These calculated values have been blurred a little, so none is exact

We ran approximate HSE06 on a nearest-neighbor pair of N in place of one O atom and Ga in place of one In atom in bixbyite In2O3 in Ia-3 and found that its transition level for +2/+1 relative to the VBM is 1.56 eV.